Approximate values from a learned model for possibly hypothetical materials (not first-principles results).

| formula | symmetry | case | method | energy required to interchange two atoms on nearby lattice sites [eV] |
|---|---|---|---|---|
| tetragonal SnSe2 | I4/mcm | tin–selenium anti-site defect pair, charge: 0 | ML-r2SCAN+rVV10 | 2.01 |
| orthorhombic RhSbTe | Pca21 | tellurium–antimony anti-site defect pair, charge: 0 | ML-r2SCAN meta-GGA | 0.61 |
| orthorhombic NiVTe5 | Cmcm | vanadium–nickel anti-site defect pair, charge: 0 | ML-r2SCAN+rVV10 | 1.30 |
| BaPdZnIn2 | P4/nmm | Zn and Pd on each other's sites, charge: 0 | ML-r2SCAN meta-GGA | 0.27 |
| Ce3Ni6Sb2Te4 | P4/nmm | Ni and Ce on each other's sites, charge: 0 | ML-r2SCAN meta-GGA | 3.39 |
| hexagonal CuRuBa2P2 | P-6m2 | copper–ruthenium anti-site defect pair, charge: 0 | ML-r2SCAN meta-GGA | -0.02 |
| hexagonal Ga3PdMg2 | P63/mmc | gallium–palladium anti-site defect pair, charge: 0 | ML-r2SCAN meta-GGA | 0.67 |
| triclinic Sn2TiCaSr2O9 | P-1 | strontium–tin anti-site defect pair, charge: 0 | ML-r2SCAN meta-GGA | 3.20 |
| RbNa2VS4 | I-42m | Rb and Na on each other's sites, charge: 0 | ML-r2SCAN+rVV10 | 0.81 |
| cubic Cd7MgSe8 | F-43m | magnesium–cadmium anti-site defect pair, charge: 0 | ML-r2SCAN meta-GGA | -0.05 |
| monoclinic ErLaS3 | P21/m | lanthanum–sulfur anti-site defect pair, charge: 0 | ML-r2SCAN+rVV10 | 6.66 |
| Ba7CaGa | P-62c | Ga and Ba on each other's sites, charge: 0 | ML-r2SCAN meta-GGA | 1.47 |